Properties predicted by machine learning for known or invented materials

When double perovskite LiLa₂TaO₆ is calculated with ML-HSE06 hybrid DFT, the predicted band gap is 5.71 eV.
We ran ML-HSE06 hybrid DFT on tetragonal ordered CdS₀.₂₅Te₀.₇₅ (I-42m) and found that its predicted band gap is 1.48 eV.
When orthorhombic MgNb₂WS₈ (Imm2) is calculated with ML-HSE06 hybrid DFT, the predicted band gap is 0.03 eV.
When orthorhombic Cu₄MgO₃ (Immm) is calculated with ML-HSE06 hybrid DFT, the predicted band gap is 1.62 eV.